Estimates for ideal, clean interfaces

* Co2MnSi(111) deposited on PrB6(111): surrogate r2SCAN+rVV10 interface separation energy 3.07 J/m^2
* NbC(110) covered by Rh(001): surrogate r2SCAN+rVV10 (remark: this method has passed no lab check, and failed one on pairs that react) work of interfacial separation per unit area 5.14 J/m^2
* Pbcn FeAl3Si2(001) on I-4 Cu2ZnGeTe4(001): surrogate r2SCAN+rVV10 (remark: this method failed a lab check: work of separation) interface separation energy 1.87 J/m^2
* CoGe(001) deposited on TaN(11-20) [P-62m]: surrogate r2SCAN+rVV10 interface separation energy 2.52 J/m^2
* Be(0001) deposited on TaP(001): surrogate r2SCAN+rVV10 interface separation energy 4.37 J/m^2
* Ca4Bi2O(001) deposited on trigonal Pr2O3(0001): surrogate r2SCAN+rVV10 interface separation energy 0.83 J/m^2
* Zr(0001) deposited on Sr2Nb5O9(001): surrogate r2SCAN+rVV10 interface separation energy 2.67 J/m^2
* Fm-3m CoSi2(111) on I-42d MgSiAs2(110): surrogate r2SCAN+rVV10 (remark: this method failed a lab check: work of separation) interface separation energy 1.51 J/m^2
* Ca3SnO(100) deposited on OsSi(100): surrogate r2SCAN+rVV10 interface separation energy 2.03 J/m^2
* Mo2N(100) covered by Au(001): surrogate r2SCAN+rVV10 (remark: this method has passed no lab check, and failed one on pairs that react) work of interfacial separation per unit area 2.78 J/m^2
* Bi2Ir2O7(111) deposited on Ta(111): surrogate r2SCAN+rVV10 interface separation energy 4.34 J/m^2
* R-3c LaAlO3(10-14) on R-3m Sr3P2O8(01-12): surrogate r2SCAN+rVV10 interface separation energy 1.2 J/m^2